Crystal & Symmetry & Theory & Remark & Result \\
\hline
MgLi$_2$GeTe$_4$ & #121 & ML-r2SCAN meta-GGA & - & ε$_∞$ (r2SCAN) 6.4 \\
41.9Y$_2$O$_3$-45GeO$_2$-13.2Ga$_2$O$_3$ glass (mol%) & - & ML-r2SCAN+rVV10 & a learned potential made the glass & energy of formation ΔE$_f$ -2.9 eV/atom \\